Values estimated by a neural network for materials that may not exist (not calculations):

With ML-r2SCAN+rVV10, we obtain for Fm-3m Co2FeAl(111) on Fm-3m Pd(111) a contact potential difference of -1.32 eV.

With ML-DFT-r2SCAN, we obtain for Al3Mg2Ca2 in C2/m a ρ_0λ product of 17.6 ×10⁻¹⁶ Ω m².

With ML-DFT-r2SCAN, we obtain for MgZr2N in R-3m an imaginary part of the dielectric constant due to interband transitions at 2 eV of 18.9.

Calculations on P3SbS6 in P21/m with ML-r2SCAN+rVV10 yield an estimated spin-orbit-corrected direct band-gap energy of 1.32 eV.

Calculations on Nb12Gd in Imm2 with ML-DFT-r2SCAN yield a 66 component of the elastic stiffness tensor in Voigt notation of 30.4 GPa.

Calculations on YK(SO4)2 in Pm with ML-DFT-r2SCAN yield a longitudinal elastic wave velocity (v_l) of 4.72 km/s.

Calculations on PtBiNa5Cl12 in Imma with ML-r2SCAN+rVV10 shifted to the HSE06 gap yield a real refractive index (589 nm) of 1.90.

Calculations on Pb2MnF6 in P-3m1 with ML-DFT-HSE06 yield a refractive index of 1.79.

With ML-DFT-r2SCAN, we obtain for Hf4Cd2CN in P-3m1 a longitudinal elastic wave velocity (v_l) of 4.47 km/s.

With ML-DFT-r2SCAN, we obtain for Rh3Pd2Zr in P6/mmm a volumetric mass density of 10.7 g/cm3.

Calculations on Mn2Co3Ga in Cmmm with ML-DFT-r2SCAN yield a 44 component of the elastic stiffness tensor in Voigt notation of 142.4 GPa.

With ML-r2SCAN + spin-orbit coupling, we obtain for HgHf4Ba7Se16 in I-42d a linear spin-splitting coefficient of the conduction band of 0.0934 eV Å.

Calculations on Ca5Sb3I in I4/mcm with ML-r2SCAN shifted to the HSE06 gap yield a refractive index n (λ → ∞) of 2.99.

With ML-r2SCAN+rVV10, we obtain for the MgB-terminated MgB2 (10−14) (aluminium diboride type)/Rh (111) interface a vertical distance across the interface of 1.61 Å.

With ML-DFT-r2SCAN, we obtain for Bi4CrNi2 in C2/m a 12 component of the elastic stiffness tensor in Voigt notation of 46 GPa.

Calculations on Ni4CaTe3 in P4/mmm with ML-DFT-r2SCAN yield a longitudinal elastic wave velocity (v_l) of 3.95 km/s.

Calculations on C8H10N4MoO6S2 in P-1 with ML-r2SCAN+rVV10 yield a 66 component of the elastic stiffness tensor in Voigt notation of 8.7 GPa.

Calculations on Zn8Cu4Ce in Cm with ML-DFT-r2SCAN yield a total density of states (TDOS) at E_F of 0.475 per eV per atom.

With ML-DFT-r2SCAN, we obtain for Ru5CrZr6 in Immm a magnetic moment per atom of 0.095 Bohr magnetons per atom.

With ML-DFT-r2SCAN, we obtain for Ir2NiF6 in P321 a cell volume per atom of 12.4 Å³ per atom.

With ML-DFT-r2SCAN, we obtain for WRuNi10Ta8 in P4mm a width of the hyperbolic frequency range of 0.000 eV.

With ML-r2SCAN+rVV10, we obtain for La4O3Se in R-3m an unscreened Drude plasma frequency ħω_p of 3.32 eV.

Calculations on La6GeSb5 in C2/m with ML-r2SCAN+rVV10 yield a spectral reflectance R(λ) at 650 nm of 32.9 %.

Calculations on Cr8TiHf3 in P3m1 with ML-DFT-r2SCAN yield an imaginary part of the dielectric constant due to interband transitions at 1 eV of 49.0.